Estimates, from a fitted model

compound | ML-estimated average volume per atom [Å³]
Ni3H4S2F8 11.11
Li2Cu5Ge4O14 11.28
FGaSe 19.74
MnAg6Se4 21.1
Ba2GaBi2SbO9 15.59
K2LiN 24.8
CeSn3N5 13.41
K6Na3InP4 30.1
AgAsF6 14.02
Ba11Ge4N6 28.4
monoclinic CuH6Cl4O5 (C2/c, #15) 13.37
Ca6In7Cu2 25.7
orthorhombic Ca3Rh5 (Pbam, #55) 18.27
SrCoO2 14.47
CdH4C4(NBr)2 14.28
HfAu4 17.36
NaPr2WO6 13.32
Zn0.24Cu0.76CrFeO4 10.35
cubic Mg4P6N12Se (I-43m, #217) 12.47
LiYbMg4Co3 18.35
K2MgP2H6O8 (C2/m) 11.54
Sr2TeO5 13.94
AsBa2I 41.4
Na2B2Mn4SO15 11.74
ZnIn2Se3S 26.0
BaV2SnO8 15.61
Ca3Zn2TiAs6Si2Se20 25.3
Ag3AlMo2(PO7)2 12.81
YV4HO12 12.87
NaPIrS5 21.7
SiAsTe3 29.5
TiHfKN 20.1